Approximate values: calculated results with some random noise added.

When Au migration by the vacancy mechanism in W (Im-3m, bcc, on W's site, paired with a vacancy of W) is treated with approximate DFT (r2SCAN), the solute-vacancy binding energy (positive when binding is favorable) is 0.88 eV.
Going by approximate DFT (r2SCAN), the solute-vacancy binding energy (positive when binding is favorable) for vacancy-assisted diffusion of substitutional Ni on Au sites in gold (Fm-3m, fcc) (remark: 2 of the search's elastic bands or relaxations gave no result, which could hide a lower path) should be -0.06 eV.
Using approximate DFT (r2SCAN), we find that the solute-vacancy binding energy (positive when binding is favorable) for vacancy-assisted diffusion of substitutional Ru on Al sites in aluminium (Fm-3m, fcc) is about -0.02 eV.
The solute-vacancy binding energy (positive when binding is favorable) that approximate DFT (r2SCAN) assigns to vacancy-assisted diffusion of substitutional Si on Cu sites in copper (Fm-3m, fcc) is 0.2 eV.
The short answer is that the approximate DFT (r2SCAN) solute-vacancy binding energy (positive when binding is favorable) for vacancy-assisted diffusion of substitutional Sn on Ru sites in elemental ruthenium (P6₃/mmc, hcp) is 0.6 eV.
Result for vacancy-assisted diffusion of substitutional Ru on Ta sites in elemental tantalum (Im-3m, bcc), approximate DFT (r2SCAN) level, solute-vacancy binding energy (positive when binding is favorable): about 0.2 eV.
What does approximate DFT (r2SCAN) give for the solute-vacancy binding energy (positive when binding is favorable) of vacancy-assisted diffusion of substitutional Ta on Al sites in aluminium (Fm-3m, fcc)? 0.14 eV.
Note that the approximate DFT (r2SCAN) solute-vacancy binding energy (positive when binding is favorable) for vacancy-assisted diffusion of substitutional Ru on W sites in wolfram (Im-3m, bcc) is about 0.45 eV.
For a system consisting of vacancy-assisted diffusion of substitutional Co on Ta sites in elemental tantalum (Im-3m, bcc), the approximate DFT (r2SCAN) solute-vacancy binding energy (positive when binding is favorable) is about 0.4 eV.
The table lists the approximate DFT (r2SCAN) solute-vacancy binding energy (positive when binding is favorable) for vacancy-assisted diffusion of substitutional Si on Ag sites in metallic silver (Fm-3m, fcc) as 0.09 eV.
Estimated solute-vacancy binding energy (positive when binding is favorable) for Ga migration by the vacancy mechanism in Ir (Fm-3m, fcc, on Ir's site, paired with a vacancy of Ir) (approximate DFT (r2SCAN)): 0.1 eV.
Entry for vacancy-assisted diffusion of substitutional Co on Rh sites in metallic rhodium (Fm-3m, fcc): approximate DFT (r2SCAN) solute-vacancy binding energy (positive when binding is favorable) = -0.1 eV.
Our approximate DFT (r2SCAN) estimate of the solute-vacancy binding energy (positive when binding is favorable) for vacancy-assisted diffusion of substitutional Ag on Ir sites in iridium (Fm-3m, fcc) is 0.12 eV.
Entry for vacancy-assisted diffusion of substitutional Ge on Pt sites in platinum (Fm-3m, fcc): approximate DFT (r2SCAN) solute-vacancy binding energy (positive when binding is favorable) = 0.21 eV.
